According to ML-r²SCAN+rVV10 with HSE06 band edges, a Sb-on-Mg antisite in potassium magnesium antimonide KMgSb (space group P4/nmm, no. 129) (in the growth that favours it most) (remark: further charges may be stable) has a formation energy with Fermi level in mid gap of 1.7 eV.

At the ML-r²SCAN with HSE06 band edges level, a P substitutional on N in BaSi₂O₂N₂ (space group Pbcn, no. 60) (in the growth that favours it most) (remark: further charges may be stable) shows a formation energy with Fermi level in mid gap of 3.1 eV.

At the ML-r²SCAN+rVV10 with HSE06 band edges level, a C substitutional on S in potassium copper sulfide KCuS (space group Pnma, no. 62) (in the growth that favours it most) (remark: further charges may be stable) shows a formation energy with Fermi level in mid gap of 5.1 eV.

At the ML-r²SCAN with HSE06 band edges level, Mg vacancy in MgAs2O6 (space group Pbcn) (in the growth that favours it most) (remark: further charges may be stable) shows a formation energy with Fermi level in mid gap of 3.2 eV.

At the ML model of the study of a defect (r²SCAN+rVV10, against HSE06's band edges) level, interstitial F in MgCd4Se5 (space group I-4m2) (remark: further charges may be stable) shows a defect's formation energy in mid-gap, under the growth that favours it of 1.2 eV.

At the ML-r²SCAN with HSE06 band edges level, a F substitutional on O in S₆O₁₈ (space group P1̄, no. 2) (in the growth that favours it most) (remark: further charges may be stable) shows a formation energy with Fermi level in mid gap of 0.9 eV.

According to an ML model of the study of a defect (r²SCAN, against HSE06's band edges), a H interstitial in ordered ZnSn₀.₅Si₀.₅Sb₂ (space group I4̄, no. 82) (remark: further charges may be stable) has a defect's formation energy in mid-gap, under the growth that favours it of 1.7 eV.

At the ML-r²SCAN+rVV10 with HSE06 band edges level, a Zr substitutional on Ba in barium tin oxide BaSnO₃ (space group Pnma, no. 62) (in the growth that favours it most) (remark: further charges may be stable) shows a formation energy with Fermi level in mid gap of -0.1 eV.

At the ML-r²SCAN with HSE06 band edges level, a Mn substitutional on Ag in lanthanum silver gallium sulfide La₂AgGaS₅ (space group Cmc2₁, no. 36) (in the growth that favours it most) (remark: further charges may be stable) shows a formation energy with Fermi level in mid gap of 0.0 eV.

At the ML-r²SCAN+rVV10 with HSE06 band edges level, a Ba-on-Mg antisite in barium magnesium phosphide BaMg₂P₂ (space group P3̄m1, no. 164) (in the growth that favours it most) (remark: further charges may be stable) shows a formation energy with Fermi level in mid gap of 1.8 eV.

At the ML-r²SCAN with HSE06 band edges level, a Zr substitutional on Sr in SrSn(PO₄)₂ (space group C2/c, no. 15) (in the growth that favours it most) (remark: further charges may be stable) shows a formation energy with Fermi level in mid gap of 1.8 eV.

According to ML-r²SCAN with HSE06 band edges, a N substitutional on O in yttrium tantalum oxide YTaO₄ (space group C2/c, no. 15) (in the growth that favours it most) (remark: further charges may be stable) has a formation energy with Fermi level in mid gap of 1.4 eV.

According to ML-r²SCAN+rVV10 with HSE06 band edges, a Cl interstitial in Ag₂CdSnSe₃S (space group Cm, no. 8) (in the growth that favours it most) (remark: further charges may be stable) has a formation energy with Fermi level in mid gap of 1.7 eV.

At the ML-r²SCAN+rVV10 with HSE06 band edges level, a N substitutional on Se in CuSbSe₂ (space group Pnma, no. 62) (in the growth that favours it most) (remark: further charges may be stable) shows a formation energy with Fermi level in mid gap of 2.2 eV.

At the ML-r²SCAN with HSE06 band edges level, an Ag-on-Zn antisite in silver zinc scandium selenide AgZn₂ScSe₄ (space group I4̄2m, no. 121) (in the growth that favours it most) (remark: further charges may be stable) shows a formation energy with Fermi level in mid gap of 0.1 eV.

At the ML model of the study of a defect (r²SCAN, against HSE06's band edges, with one trapped carrier's self-interaction removed) level, a H interstitial in Ca₃SiO₅ (space group P6₃mc, no. 186) (remark: further charges may be stable) shows a defect's formation energy in mid-gap, under the growth that favours it of 0.8 eV.